Estimates for ideal, clean interfaces

orthorhombic HfSi (001)/hexagonal Co (10-11)
functional: estimated r²SCAN+rVV10
ideal work of separation: 3.4 J m-2

bcc Cs (110)/ferroelectric orthorhombic ZrO2 (100)
functional: estimated r²SCAN+rVV10
remark: this method failed a lab check: work of separation
ideal work of separation: 0.7 J m-2

orthorhombic BaPd (010)/A15 Nb3Au (110)
functional: estimated r²SCAN+rVV10
ideal work of separation: 1.7 J m-2

orthorhombic Ru2Si (001)/orthorhombic YSi (010)
functional: estimated r²SCAN+rVV10
ideal work of separation: 3.5 J m-2